{"formula": "triclinic Ni3CrP2O10", "sg": "P-1, triclinic", "xc": "ML-r2SCAN+U", "shear modulus [GPa]": 71}